Surrogate-model predictions for known or invented materials:

a Cu(100) contact to SnO monolayer was studied in ML-r2SCAN+rVV10, where its unrelaxed work of adhesion equals 1.24 J m⁻².
Within ML-r2SCAN+rVV10, monolayer BiOCl on Fe(110) is found to have an unrelaxed work of adhesion of 0.65 J m⁻².
a Ti(0001) contact to MoSSe monolayer (S side down) was studied in ML-r2SCAN+rVV10, where its unrelaxed work of adhesion equals 3.07 J m⁻².
monolayer ZrNCl on PdBi2 was studied in ML-r2SCAN+rVV10, where its unrelaxed work of adhesion equals 0.29 J m⁻².
a Cr(110) contact to GeSe monolayer was studied in ML-r2SCAN+rVV10, where its unrelaxed work of adhesion equals 4.43 J m⁻².
Within ML-r2SCAN+rVV10, a PdBi₂ contact to WSi₂N₄ monolayer is found to have an unrelaxed work of adhesion of 0.31 J m⁻².
a NbC(100) contact to α-In₂Se₃ monolayer (octahedral In down) was studied in ML-r2SCAN+rVV10, where its unrelaxed work of adhesion equals 0.87 J m⁻².
Within ML-r2SCAN+rVV10, monolayer PbI2 on ZrSiTe is found to have an unrelaxed work of adhesion of 0.19 J m⁻².